However they are worded, all statements below give machine-learned estimates of the named method's results, not calculations or measurements. Some random noise has been added.

In the ML-estimated hybrid DFT (HSE06) description of the first-neighbour pair formed by an extra Ta atom on the monolayer and a single O adatom in MoTe2 monolayer, the binding energy (cost of moving the two defects far apart, all species neutral) is 0.74 eV.
ML-estimated hybrid DFT (HSE06) predicts the E_b (neutral defects, isolated defects minus complex) for As on O's site next to interstitial F in HfZrO4 (Pc, an ordered alloy) to be 1.06 eV.
At the ML-estimated hybrid DFT (HSE06) level, the complex binding energy (neutral pair from neutral constituents, > 0 is attractive) for the Ni–C complex (Ni_Ga–Cᵢ) in 3C-GaP is 1.9 eV.
Within ML-estimated hybrid DFT (HSE06), the binding energy (cost of moving the two defects far apart, all species neutral) for the nearest-neighbour configuration of P substituting for S and one N atom adsorbed on the sheet in WS2 monolayer comes to 0.74 eV.
The ML-estimated hybrid DFT (HSE06) value of the binding energy (positive if they attract) (between neutral defects) for a nitrogen-for-oxygen substitution adjacent to cobalt at an interstitial site in B1 magnesium monoxide is 4.7 eV.
Our ML-estimated hybrid DFT (HSE06) estimate of the pair binding energy (neutral charge states, negative if unbound) for a pair of adjacent defects in MoS2 monolayer comprising an adsorbed Ti atom and an extra Cl atom on the monolayer is 3.96 eV.
Question: For As on N's site next to interstitial Nb in wurtzite AlN (P63mc), what is the binding energy for neutral defects (isolated defects minus complex) in ML-estimated hybrid DFT (HSE06)? Answer: 1.4 eV.
With exchange and correlation described by ML-estimated hybrid DFT (HSE06), the pair binding energy (energy of the isolated neutral defects minus that of the neutral pair) for the O_Se substitutional defect and substitutional Ge on the W site in adjacent positions in the WSe2 monolayer lattice is 0.29 eV.
Property: binding energy of the complex for neutral defects (isolated defects minus complex); system: the Auᵢ–Alᵢ pair in corundum (Al₂O₃); ML-estimated hybrid DFT (HSE06) value: 3.4 eV.
For the Eb (energy cost of separating the pair) for neutral pair from neutral constituents of a pair made of Co in an interstitial position and a Be monovacancy in bromellite (beryllium oxide), ML-estimated hybrid DFT (HSE06) yields 11.24 eV.
Turning to the Ru_Ge–S_i center in α-quartz GeO2, the ML-estimated hybrid DFT (HSE06) complex binding energy for neutral pair from neutral constituents (energy cost of separating the pair) amounts to about 2.9 eV.
The binding energy (positive if they attract) (between neutral defects) that ML-estimated hybrid DFT (HSE06) assigns to the complex formed by interstitial Fe and Ba replacing B in BN (boron nitride) (F-43m, No. 216) is 4.0 eV.
ML-estimated hybrid DFT (HSE06) predicts the binding energy (positive if they attract) (between neutral defects) for the hafnium-niobium pair (Hf$_{Cd}$–Nb$_{i}$) in cubic CdTe to be about 1.7 eV.
We report the ML-estimated hybrid DFT (HSE06) binding energy (positive if they attract) (between neutral defects) for a tantalum–chlorine defect pair ($\mathrm{Ta_{i}}$–$\mathrm{Cl_{O}}$) in α-quartz GeO$_2$ as -1.29 eV.
